Estimated by a model fitted to DFT

{"formula": "CaWO₄(112)/Ca₂V₂O₇(101) interface", "xc": "ML-r2SCAN+rVV10", "W_sep [J/m^2]": 0.86}
{"formula": "LuS(100)/HfB₁₂(100) interface", "xc": "ML-r2SCAN+rVV10", "W_sep [J/m^2]": 2.88}
{"formula": "Pa-3 CuS2(110) on P63/mmc Hf3Al3C5(0001)", "xc": "ML-r2SCAN+rVV10", "W_sep [J/m^2]": 2.76}
{"formula": "SrNbO₃(100)/ScAl₃(110) interface", "xc": "ML-r2SCAN+rVV10", "W_sep [J/m^2]": 2.08}
{"formula": "I4/mcm Ta5Si3(110) on Pm-3m TmAu(111)", "xc": "ML-r2SCAN+rVV10", "W_sep [J/m^2]": 3.19}
{"formula": "Cmcm CaAg(001) on Im-3m Na(100)", "xc": "ML-r2SCAN+rVV10", "W_sep [J/m^2]": 0.79}
{"formula": "Cmcm Y3Ge4(001) on Im-3m Mo(111)", "xc": "ML-r2SCAN+rVV10", "W_sep [J/m^2]": 3.34}
{"formula": "monoclinic Al₂O₃(100)/ScPdSb(100) interface", "xc": "ML-r2SCAN+rVV10", "W_sep [J/m^2]": 0.47}
{"formula": "NiGe(101)/Sc₂C(011̄1) interface", "xc": "ML-r2SCAN+rVV10", "W_sep [J/m^2]": 2.94}
{"formula": "RbHoS₂(0001)/ZnSe(111)A interface", "xc": "ML-r2SCAN+rVV10", "W_sep [J/m^2]": 0.28}
{"formula": "AlN(0001)A/KCuO₂(110) interface", "xc": "ML-r2SCAN+rVV10", "W_sep [J/m^2]": 1.47}
{"formula": "Pm-3m YMg(111) on P42/mnm RuO2(101)", "xc": "ML-r2SCAN+rVV10", "W_sep [J/m^2]": 7.09}
{"formula": "TiAl(110)/CaS(100) interface", "xc": "ML-r2SCAN+rVV10", "remark": "this method failed a lab check: work of separation", "W_sep [J/m^2]": 1.37}
{"formula": "ScSi(010)/ZrPtGe(100) interface", "xc": "ML-r2SCAN+rVV10", "W_sep [J/m^2]": 3.07}
{"formula": "Pm-3m VTc(110) on Fm-3m Ag(100)", "xc": "ML-r2SCAN+rVV10", "W_sep [J/m^2]": 3.06}
{"formula": "CuInS₂(101)/SrAs(101̄0) interface", "xc": "ML-r2SCAN+rVV10", "W_sep [J/m^2]": 1.26}